Machine-learning estimates, not calculations

We ran estimated HSE06 hybrid DFT on Hf substituting for Al next to interstitial N in sapphire (Al2O3) (remark: shallow levels aren't counted) and found that its transition level above valence band (-1/-2) is 7.62 eV.
We ran ML-predicted HSE06 hybrid DFT on Ta substituting for Hf next to interstitial Cu in m-HfO2 and found that its binding energy (positive if they attract) (Ta_Hf(0) + Cu_i(+1) → Ta_Hf–Cu_i(+1)) is 0.34 eV.
When Ge substituting for La next to Te substituting for O in hexagonal La2O3 is calculated with estimated HSE06 hybrid DFT (remark: shallow levels aren't counted), the transition level below conduction band (+7/+5) is 4.69 eV.
When vacancy-assisted diffusion of substitutional In on C sites in 4H-SiC in P6_3mc, hexagonal (doubly negative) is calculated with ML-estimated r2SCAN meta-GGA, the migration barrier is 4.27 eV.
When B substituting for Mg next to Cd substituting for Mg in rock-salt MgO is calculated with estimated HSE06 hybrid DFT, the binding energy (positive if they attract) (Fermi level at mid-gap) is 0.47 eV.
When Ba substituting for Zr next to N substituting for O in m-ZrO2 is calculated with ML-estimated HSE06 hybrid DFT, the binding energy (positive if they attract) (Fermi level at the host's own trapped hole's level) is 1 eV.
We ran estimated HSE06 hybrid DFT on Fe substituting for Cd next to Sr substituting for Cd in zinc-blende CdTe and found that its binding energy (positive if they attract) (between neutral defects) is 0.13 eV.
We ran ML-estimated HSE06 hybrid DFT on O on N's site next to interstitial Fe in wurtzite GaN in P63mc and found that its binding energy (positive if they attract) (O_N(+1) + Fe_i(+1) → O_N–Fe_i(+2)) is -0.61 eV.